Rough figures, taken from calculations and perturbed at random.

Question: For MoO3/MoSe2 bilayer (remark: unreliable, as it has next to no gap), what is the CBO (MoO3 − MoSe2) in approximate r2SCAN+rVV10 with HSE06 band edges? Answer: -1.27 eV.
The approximate r2SCAN (Ansatz, on VASP's structure) energy of segregation from the bulk for substitutional B on Si site 1 (2 Ti and 3 Si neighbors) in layer 1 of the a-Ti0.50Si0.50/Si interface (sample 15) is about -1.30 eV.
With approximate r2SCAN+rVV10, the interfacial work of separation for Li3PO4 (010) with a Cd (0001) overlayer (remark: this method failed a lab check: a work of adhesion's change between two substrates) is 0.37 J/m².
At the approximate r2SCAN level, the change in band lineup (Al0.25Ga0.75N minus GaN) for Sb substituting for N at the Al0.25Ga0.75N/GaN(0001) heterointerface (0.71×10¹⁴ atoms/cm²) is -0.08 eV.
Note on a carbon–aluminum defect pair (C_Ge–Al_Ge) in Ge: lowest energy found at a separation of 5.68 Å relative to the nearest-neighbor pair (charge state -1) with approximate r2SCAN is 0.8 eV.
When Ga_Si at the a-Ti0.50(Si,Ge)0.50/Si0.5Ge0.5 contact (sample 9, plane 1, site 1, neighbors: 1 Ti, 2 Ge, 2 Si) is treated with approximate r2SCAN (VASP, relaxed), the electron injection barrier shift is about 0.2 eV.
The short answer is that the approximate r2SCAN with hybrid band edges conduction band discontinuity (Zr1O1.71N0.19 relative to 3C-SiC) for 3C-SiC with an a-ZrO1.71N0.19 overlayer (remark: a learned potential made the glass; this method failed its lab check) is 1.35 eV.
For reference, the approximate dielectric-dependent hybrid + SOC CBO (La0.5Y0.5ScO3 − K0.5Ag0.5NbO3) for K0.5Ag0.5NbO3/La0.5Y0.5ScO3 on K0.5Ag0.5NbO3(001) (remark: this method failed a lab check: barrier for electrons) is about 3.24 eV.
The approximate HSE06 E_bind (neutral defects, positive = bound) for a scandium–nitrogen defect pair (Sc_Hf–N_O) in polar orthorhombic HfO2 (No. 29) is 1.7 eV.
The table lists the approximate r2SCAN solute–vacancy pair binding energy (negative = repulsive) for Nb migration by the vacancy mechanism in Ta (Im-3m, bcc, on Ta's site, paired with a vacancy of Ta) as 0.0 eV.
This section concerns a vacancy–carbon defect pair (Va_As–C_As) in AlAs, whose metastable (+/0) CTL above the VBM in approximate r2SCAN is 0.5 eV.
According to approximate HSE06, the barrier to migration in the [1 0 0] direction for Hf_i migration in monoclinic ZrO2 (q = +2) equals about 2.94 eV.
For S on As's site next to a vacancy of Ga in zinc-blende GaAs (F-43m), the acceptor ionization energy (0/-) at the approximate HSE06 level of theory is 0.25 eV.
As for the indium dopant replacing silicon at site 3 of atomic plane 3 (coordinated by 4 Si) at the interface between silicon and amorphous Ni0.50Si0.50, sample 4, the energy of segregation from the bulk with approximate r2SCAN (VASP, relaxed, spin orbit: False) comes out at about -0.36 eV.
For calcium incorporated on the indium sublattice in bixbyite In2O3 (No. 206), approximate HSE06 gives the acceptor ionization energy (0/-) as about 0.18 eV.
